Cu3Bi4ClO7 (P-3m1, trigonal) by ML-DFT (r2SCAN) → zero point energy 45.9 meV/atom
Fe4B2S6O25 (P-3, trigonal) by ML-DFT (r2SCAN) → cohesive energy 4.88 eV/atom
Al3Sc(111) on ZrO2(−111) (baddeleyite structure) by ML-r2SCAN+rVV10 (remark: this method failed a lab check) → contact angle 101 degrees
LiNiAlO4 (Imma) by ML-r2SCAN+U → distance to the next valence band of its spin 0.024 eV